Estimated by a model fitted to DFT

Within ML-r2SCAN+rVV10, cubic TbZn(110) on cubic Co2FeAl(110) is found to have a work of separation of 3.18 J/m².
Within ML-r2SCAN+rVV10, cubic TbHg(100) on cubic LuRh2(111) is found to have a work of separation of 3.69 J/m².
tetragonal Ti5Te4(100) on orthorhombic BaNb2O6(010) was studied in ML-r2SCAN+rVV10 (remark: this method failed a lab check: work of separation), where its work of separation equals 0.59 J/m².
Within ML-r2SCAN+rVV10, orthorhombic YGe(001) on tetragonal CoSn2(100) is found to have a work of separation of 1.57 J/m².
Within ML-r2SCAN+rVV10, cubic CeO2(110) on orthorhombic ZnGeN2(010) is found to have a work of separation of 1.45 J/m².
orthorhombic SrRuO3(010) on rhombohedral CdCN2(01-12) was studied in ML-r2SCAN+rVV10 (remark: this method failed a lab check: work of separation), where its work of separation equals 1.37 J/m².
cubic Cu(111) on rhombohedral Sr2NI(11-20) was studied in ML-r2SCAN+rVV10 (remark: this method failed a lab check: work of separation), where its work of separation equals 1.01 J/m².
Within ML-r2SCAN+rVV10, cubic TbHg(110) on tetragonal HgCdTe2(100) [zincblende (110)] (remark: this method failed a lab check: work of separation) is found to have a work of separation of 1.56 J/m².
Within ML-r2SCAN+rVV10, cubic CoSi(110) on tetragonal AgAlTe2(110) (remark: this method failed a lab check: work of separation) is found to have a work of separation of 1.13 J/m².
Within ML-r2SCAN+rVV10, cubic KI(110) on tetragonal AlGaAs2(100) [zincblende (110)] is found to have a work of separation of 0.37 J/m².
Within ML-r2SCAN+rVV10, orthorhombic Y3Ge5(001) on orthorhombic V2B3(010) is found to have a work of separation of 4.4 J/m².
Within ML-r2SCAN+rVV10, trigonal SnS2(0001) on orthorhombic SrV2O6(001) is found to have a work of separation of 0.22 J/m².
P4/mmm FePt(001) on Fm-3m Pd(110) was studied in ML-r2SCAN+rVV10, where its work of separation equals 4.8 J/m².
Within ML-r2SCAN+rVV10, monoclinic CuAl(001) on cubic Co2MnGe(100) is found to have a work of separation of 4.45 J/m².
Within ML-r2SCAN+rVV10, cubic V(110) on orthorhombic ScSi(001) is found to have a work of separation of 3.45 J/m².
hexagonal Ti5Si3(10-11) on orthorhombic YSi(010) was studied in ML-r2SCAN+rVV10, where its work of separation equals 2.56 J/m².
Within ML-r2SCAN+rVV10, cubic BaNbO3(111) on hexagonal MoC(11-20) is found to have a work of separation of 3.76 J/m².
monoclinic TiO(001) on cubic BP(110) was studied in ML-r2SCAN+rVV10 (remark: this method failed a lab check: work of separation), where its work of separation equals 2.36 J/m².
Within ML-r2SCAN+rVV10, rhombohedral Sb2Te3(0001) on cubic SrF2(111) is found to have a work of separation of 0.28 J/m².
Within ML-r2SCAN+rVV10, rhombohedral KDyS2(0001) on rhombohedral RbLuS2(0001) is found to have a work of separation of 1.26 J/m².
Cmmm Ta5B6(010) on I41/a BaAu2O4(100) was studied in ML-r2SCAN+rVV10 (remark: this method failed a lab check: work of separation), where its work of separation equals 4.9 J/m².
orthorhombic CaAg(010) on hexagonal CaAgP(10-10) was studied in ML-r2SCAN+rVV10 (remark: this method failed a lab check: work of separation), where its work of separation equals 1.68 J/m².
hexagonal LaCu2(0001) on tetragonal TiGa3(001) was studied in ML-r2SCAN+rVV10, where its work of separation equals 2.76 J/m².
Within ML-r2SCAN+rVV10, P42/n Zr3Ge(100) on Pbcn CaNb2O6(100) (remark: this method failed a lab check: work of separation) is found to have a work of separation of 1.32 J/m².
cubic NbRh3(110) on cubic SrTiO3(110) was studied in ML-r2SCAN+rVV10 (remark: this method failed a lab check: work of separation), where its work of separation equals 2.24 J/m².
Within ML-r2SCAN+rVV10, Pm-3m Rb3AuO(110) on F-43m ScAuSn(110) is found to have a work of separation of 1.41 J/m².
monoclinic Cu6Sn5(001) on tetragonal CuGaS2(110) was studied in ML-r2SCAN+rVV10 (remark: this method failed a lab check: work of separation), where its work of separation equals 1.12 J/m².
Pnma Cr3C(011) on I41/a CaWO4(001) was studied in ML-r2SCAN+rVV10 (remark: this method failed a lab check: work of separation), where its work of separation equals 1.89 J/m².
Within ML-r2SCAN+rVV10, I4/m Ti5Se4(110) on P63/mmc ScTe(10-11) is found to have a work of separation of 0.93 J/m².
F-43m AlAs(110) on Pnma Ca2SiO4(100) was studied in ML-r2SCAN+rVV10, where its work of separation equals 0.7 J/m².
cubic ZrMo2(110) on cubic Al(111) was studied in ML-r2SCAN+rVV10, where its work of separation equals 4.04 J/m².
tetragonal Pd4S(100) on rhombohedral BaTiO3(11-20) was studied in ML-r2SCAN+rVV10 (remark: this method failed a lab check: work of separation), where its work of separation equals 1.21 J/m².